Task: estimate the ML-r2SCAN+rVV10 result for amorphous Ti₁₆.₃Si₉.₇Al₇La₁.₇O₆₅.₂ (remark: a learned potential made the glass).
Answer: Young's modulus 98 GPa

Task: estimate the ML-r2SCAN result for Ga₂RhBa [Cmcm].
Answer: compression modulus 57 GPa

Task: estimate the ML-HSE06 result for CrP₄N₁₂ [C2/c].
Answer: electronic part of the relative permittivity (εel) 5.40

Task: estimate the ML-r2SCAN result for NaBiSe2 [Fd-3m].
Answer: electronic part of the relative permittivity at the r²SCAN level 9.2

Task: estimate the ML-r2SCAN result for TaRhGe [F-43m] (at 300 K).
Answer: κL (isotopically pure) 32.2 W m-1 K-1

Task: estimate the ML-r2SCAN result for NiHg₄Ag₈Ge₃N₁₆ [P1].
Answer: estimated E_gap 0.06 eV

Q: What does ML-r2SCAN give for ScGaBa₂S₅ [Pm]?
A: The E_form is -2.00 eV per atom.

Q: What does ML-r2SCAN+rVV10 with HSE06 band edges give for the P2₁3 RuSi (110)/Fd3̄m Ag₂MoO₄ (110) interface, fit 2?
A: The barrier height for holes going from the film to the substrate is 1.58 eV.